Rough figures, taken from calculations and perturbed at random.

For Mg incorporated on the In sublattice neighboring Mo incorporated on the In sublattice in bixbyite In2O3, the binding energy (positive if they attract) (between neutral defects) expected from approximate HSE06 is 2.39 eV.
As for Al on Sn's site next to Zn on Sn's site in rutile SnO2 (P42/mnm) (remark: the host may rearrange around Al_Sn–Zn_Sn(0)), the binding energy (positive if they attract) (between neutral defects) with approximate HSE06 comes out at about 1.77 eV.
For the binding energy (positive if they attract) (between neutral defects) of N incorporated on the Se sublattice neighboring O incorporated on the Se sublattice in 2H-WSe2, approximate HSE06 yields 0.45 eV.
When C incorporated on the S sublattice neighboring Cl incorporated on the S sublattice in 2H-MoS2 (P63/mmc, No. 194) is treated with approximate HSE06, the binding energy (positive if they attract) (between neutral defects) is about 0.49 eV.
The short answer is that the approximate HSE06 binding energy (positive if they attract) (between neutral defects) for Cd incorporated on the In sublattice neighboring S incorporated on the P sublattice in indium phosphide (InP) is 1.46 eV.
The short answer is that the approximate HSE06 binding energy (positive if they attract) (between neutral defects) for Al incorporated on the Zn sublattice neighboring H in an interstitial position in zinc oxide (ZnO) is about -1.28 eV.
This section concerns N on Te's site next to P on Te's site in ZnTe (F-43m), whose binding energy (positive if they attract) (between neutral defects) in approximate HSE06 is -0.16 eV.
Estimated binding energy (positive if they attract) (between neutral defects) for C on O's site next to C on O's site in alpha-Al2O3 (R-3c) (remark: a level of C_O–C_O may be missing) (approximate HSE06): about 4.01 eV.
This section concerns H in an interstitial position neighboring N in an interstitial position in Si, whose binding energy (positive if they attract) (between neutral defects) in approximate HSE06 is 2.05 eV.
In approximate HSE06, the binding energy (positive if they attract) (between neutral defects) associated with N incorporated on the S sublattice neighboring a missing W atom in 2H-WS2 is about -0.2 eV.
In the case of Ge incorporated on the Al sublattice neighboring Zn incorporated on the Al sublattice in α-Al2O3, the binding energy (positive if they attract) (between neutral defects) from approximate HSE06 is 5.16 eV.
